Surrogate-model predictions

Crystal & Case & Theory & Binding energy associated with Sr_Si(-2) + K_i(+1) → Sr_Si–K_i(-1) [eV] \\
\hline
beta-Si3N4 & nearest-neighbor pair of a potassium atom at an interstitial site and strontium replacing a silicon atom & ML-HSE06 & 1.74 \\